Approximate values: calculated results with some random noise added.

In the case of a GaGeTe/GaS heterobilayer, the conduction band offset (GaGeTe relative to GaS) from approximate r2SCAN+rVV10 with HSE06 band edges is -0.3 eV.
Approximate r2SCAN with HSE06 band edges Φ_Bp for the HfSi2/Si(111) interface, with Au segregated at the interface (remark: this method failed its lab check): 0.42 eV.
Property: E_mig for 3D diffusion; system: F hopping between interstitial positions in cubic yttrium sesquioxide (Ia-3, bixbyite, singly negative); approximate hybrid DFT (HSE06) value: 1.99 eV.
Result for the vacancy-N pair (V_O–N_O) in cubic yttrium sesquioxide (Ia-3), approximate hybrid DFT (HSE06) level, E_CBM - E(2+/4+): 4.34 eV.
